Values estimated by a neural network for known or invented materials (not first-principles results):

We ran an ML model of a learned potential on amorphous SiMgTiOx (Si:Mg:Ti = 69:20:11) and found that its density is 2.41 g/cm^3.
When amorphous Sn–As–Te (38 at.% Sn, 7 at.% As and 55 at.% Te) is calculated with an ML model of a learned potential, the density is 5.82 g/cm^3.
When amorphous SiAlTaOx (Si:Al:Ta = 56:41:3) is calculated with an ML model of a learned potential, the density is 2.57 g/cm^3.
When amorphous Mg59As41 oxynitride with 33% N is calculated with an ML model of a learned potential, the density is 3.58 g/cm^3.